Surrogate-model predictions

The Zr_Al substitutional defect next to the Sr-on-Al substitution in w-AlN was studied in estimated HSE06 (remark: shallow levels aren't counted), where its +2/+1 charge-state transition energy above the VBM equals 0.37 eV.
Within ML-HSE06, an interstitial F atom as a nearest neighbour of B on the C sublattice in cubic diamond (C) (remark: shallow levels aren't counted) is found to have a thermodynamic -1/-2 level above the valence band of 1.68 eV.